# Output of a DFT surrogate for materials that may not exist (not first-principles results)

orthorhombic BaCa2Cu [Cmcm, orthorhombic] by ML-r²SCAN -> electron-phonon resistivity at 300 K 51 μΩ·cm
Ba5Zn6Ag6Rh4Pb9 [P212121] by ML-r²SCAN -> electron-phonon resistivity at 300 K 86 μΩ·cm
tetragonal ScPd2In7 [I4/mmm, tetragonal] by ML-r²SCAN -> electron-phonon resistivity at 300 K 14.0 μΩ·cm
orthorhombic CoSn4 [Ccce, orthorhombic] by ML-PBEsol -> electron-phonon resistivity at 300 K 27.6 μΩ·cm
Mg2NiSi2 [C2/m] by ML-r²SCAN -> electron-phonon resistivity at 300 K 16.5 μΩ·cm
cubic Ir2Si [Fm-3m, cubic] by ML-r²SCAN -> electron-phonon resistivity at 300 K 7.3 μΩ·cm
trigonal CeTe [P3, trigonal] by ML-PBEsol -> electron-phonon resistivity at 300 K 85 μΩ·cm
orthorhombic YRhSi [Pnma, orthorhombic] by ML-PBEsol -> electron-phonon resistivity at 300 K 51 μΩ·cm
orthorhombic GdTh5Si2Rh4 [Cmmm, orthorhombic] by ML-r²SCAN -> electron-phonon resistivity at 300 K 73 μΩ·cm
trigonal Ti2Mn2N [P-3m1, trigonal] by ML-r²SCAN -> electron-phonon resistivity at 300 K 40.2 μΩ·cm
orthorhombic HfRh2Si2 [Cmmm, orthorhombic] by ML-PBEsol with spin–orbit coupling -> electron-phonon resistivity at 300 K 25.9 μΩ·cm
cubic Pd3P [Pm-3m, cubic] by ML-r²SCAN -> electron-phonon resistivity at 300 K 46.0 μΩ·cm
orthorhombic HfGe7Sb8As [Pmmm, orthorhombic] by ML-PBEsol with spin–orbit coupling -> electron-phonon resistivity at 300 K 31.8 μΩ·cm
monoclinic Sc2CuZn2 [C2/m, monoclinic] by ML-r²SCAN -> electron-phonon resistivity at 300 K 53 μΩ·cm
monoclinic Ba2CuAgN [P2_1/m, monoclinic] by ML-PBEsol -> electron-phonon resistivity at 300 K 57 μΩ·cm
orthorhombic Cs4Ag3Rh3 [Immm, orthorhombic] by ML-PBEsol with spin–orbit coupling -> electron-phonon resistivity at 300 K 60 μΩ·cm
tetragonal YFe2 [I4/mmm, tetragonal] by ML-r²SCAN -> electron-phonon resistivity at 300 K 30.8 μΩ·cm
Hf3SiN2 [P63/mmc] by ML-PBEsol -> electron-phonon resistivity at 300 K 34.6 μΩ·cm
tetragonal Co5Mn4 [I4/mmm, tetragonal] by ML-PBEsol -> electron-phonon resistivity at 300 K 22.5 μΩ·cm
orthorhombic Mg2Ni [Cmcm, orthorhombic] by ML-PBEsol -> electron-phonon resistivity at 300 K 9.5 μΩ·cm
monoclinic Sn3S [Pm, monoclinic] by ML-r²SCAN -> electron-phonon resistivity at 300 K 39.2 μΩ·cm
rhombohedral Y3GeSe2 [R3m, rhombohedral] by ML-PBEsol -> electron-phonon resistivity at 300 K 22.9 μΩ·cm
cubic La4RhMg12 [Im-3m, cubic] by ML-r²SCAN -> electron-phonon resistivity at 300 K 72 μΩ·cm
tetragonal GdPbO [P4/nmm, tetragonal] by ML-PBEsol -> electron-phonon resistivity at 300 K 27.3 μΩ·cm